Output of a DFT surrogate (not calculations)

VB on a ZnS(110) substrate was studied in ML-r2SCAN, where its interfacial energy σ equals 2.1 J/m². HfPt3 on an AlSb(001) substrate was studied in ML-r2SCAN, where its interfacial energy σ equals 0.5 J/m². Within ML-r2SCAN, Pt3In on a GaP(001) substrate is found to have an interfacial energy σ of 0.3 J/m². Within ML-r2SCAN, In on a β-Ga2O3(010) substrate is found to have an interfacial energy σ of 1.0 J/m². Within ML-r2SCAN, Ni2Ge on a BP(110) substrate is found to have an interfacial energy σ of 1.6 J/m². Within ML-r2SCAN, Pd2Ga on an AlGaSb2(110) substrate is found to have an interfacial energy σ of 0.4 J/m². Within ML-r2SCAN, Sn on a β-Ga2O3(001) substrate is found to have an interfacial energy σ of 1.1 J/m². MnB on an AlN(0001) substrate was studied in ML-r2SCAN, where its interfacial energy σ equals 3.8 J/m².